Estimated by a model fitted to DFT

Formula	Space group	Case	Method	Result
SnO2	P42/mnm	-4 state of Fe(Sn) diffusing via V(Sn), rutile	ML-estimated r2SCAN	migration barrier 2.59 eV
TiN	Fm-3m	Ag_N bound to a nearest-neighbour N vacancy, rock-salt	estimated r2SCAN	long-range migration barrier 3.46 eV
ZnS	-	-1 state of mobile interstitial F, zinc-blende	ML-estimated HSE06	kinetic barrier to long-range diffusion 1.11 eV
YF3	Pnma	Bi migration by the interstitial mechanism, orthorhombic, charge +1	ML-estimated HSE06	migration energy 0.97 eV
bulk hexagonal BN	-	Pt(i) in the +2 charge state	ML-predicted r2SCAN	migration energy 0.57 eV
GaAs	F-43m	interstitial palladium diffusion, zinc-blende, charge +2	ML-predicted r2SCAN	migration energy 0.55 eV
bulk 2H-moly disulfide	P63/mmc, #194	vanadium diffusing interstitially, charge state 0	surrogate r2SCAN	migration barrier 1.34 eV
ZnTe	F-43m	interstitial carbon diffusion, zinc-blende, charge 0	estimated r2SCAN	rate-limiting migration barrier 0.64 eV